Approximate values: calculated results with some random noise added.

For B on the Si site complexed with B on the Ge site in zinc-blende Si₀.₅Ge₀.₅ (ordered alloy structure) (remark: B_Si(-1) can rearrange into a lower defect), the complex binding energy (> 0 is attractive) for neutral defects at the approximate HSE06 level of theory is -0.65 eV.
Turning to the Σ13(134) boundary of Cu with S occupying interstitial position 1, the approximate LDA (VASP, on a learned potential's structure, mesh ang: 32) segregation energy per point defect amounts to about -0.5 eV.
With the approximate r2SCAN with HSE06 band edges functional, the n-type SBH for a film of Sc₅Sn₃ on Si(001) (remark: this method failed its lab check) works out to 0.17 eV.
Method: approximate PBE0; property: complex binding energy (> 0 is attractive) for N_O²⁺ + Si_In⁺ ⇌ (N_O–Si_In)³⁺; structure: N on O's site next to Si on In's site in bixbyite In2O3 (Ia-3); value: about 0.55 eV.
The predicted segregation energy E_seg from the GaN interior for Mn substituting for Al or Ga at the Al₀.₂₅Ga₀.₇₅N/GaN(0001) interface (at a coverage of 2.85 × 10¹⁴ atoms cm⁻²), using approximate HSE06, is 0.0 eV.
Density functional theory with approximate r2SCAN puts the migration barrier in the (0 0 1) plane for Na hopping between interstitial positions in hexagonal lanthanum oxide (+1 charge state) at 1.12 eV.
This section concerns a WTe₂/HfSe₂ heterobilayer (remark: unreliable, as it has next to no gap; this method failed a lab check: barrier for holes), whose band offset VBM(HfSe₂) − VBM(WTe₂) in approximate r2SCAN+rVV10 with HSE06 band edges is about -1.29 eV.
Note that the approximate r2SCAN (VASP, relaxed, force limit: 0.01, k points: 4, spin orbit: False) dopant segregation energy referenced to the bulk for Sb for Ge in plane 3 (site 4, with 1 Ti, 1 Ge and 3 Si as neighbours) at a contact of amorphous Ti0.33(Si,Ge)0.67 on Si0.5Ge0.5, sample 4 is about -0.42 eV.
The approximate HSE06 result for the highest solute-jump saddle-point energy Esp of N migration by the vacancy mechanism in AlAs (F-43m, zinc-blende, on As's site, paired with a vacancy of As, charge +1) is 3.12 eV.
The approximate HSE06 value of the migration barrier for 3D percolation for Be migration by the vacancy mechanism in MgO (Fm-3m, rock-salt, on Mg's site, paired with a vacancy of Mg, charge -2) is 1.77 eV.
